Machine-learning estimates, not calculations

Crystal	System	Method	Result
elemental silicon	manganese-manganese pair (Mn<sub>i</sub>–Mn<sub>i</sub>)	ML-estimated HSE06 hybrid DFT	binding energy (positive if bound) for Fermi energy at mid-gap 0.77 eV
low quartz (silicon(IV) oxide)	nitrogen-strontium pair (N<sub>O</sub>–Sr<sub>Si</sub>)	ML-HSE06 hybrid DFT	binding energy (positive if bound) for (N<sub>O</sub>–Sr<sub>Si</sub>)<sup>-</sup> from N<sub>O</sub><sup>0</sup> + Sr<sub>Si</sub><sup>-</sup> 1.94 eV